These notes report only estimates from a machine-learned model of what the named methods would give, not calculations or measurements. Some random noise has been added.

With exchange and correlation described by ML-predicted HSE, the E_b (isolated defects minus complex) for neutral defects for the Re_Si–Sc_Si complex in zinc-blende SiGe (atomically ordered alloy) is 1.0 eV.
Evaluating the relaxed separation work for a film of niobium(110) on hafnium nitride (110) with boron impurities at 6.9e14 cm⁻² at the interface (remark: this method has passed no lab check, and failed one on pairs that react) with ML-predicted r2SCAN+rVV10 gives 4.1 J/m².
Checked the ML-predicted r2SCAN+rVV10 relaxed separation energy per unit area for the antimony(0001)/lanthanum phosphate (010) stack with 7.0 atoms of zirconium per square nanometre between the layers (remark: this method failed a lab check: a work of adhesion's change between two substrates) and got 0.3 J/m².
Our ML-predicted HSE estimate of the pairing energy for neutral defects (positive = bound) for the (C_Ge + Pt_Ge) complex in α-Ge is about 0.3 eV.
When the Li_i-Sb_Ge associate in α-Ge is treated with ML-predicted HSE, the binding energy of the complex for neutral defects (positive if bound) is about 0.1 eV.
Within ML-predicted HSE, the pairing energy (positive means attraction) for neutral defects for C on O's site next to interstitial Au in β-Ga2O3 (C2/m) comes to 0.4 eV.
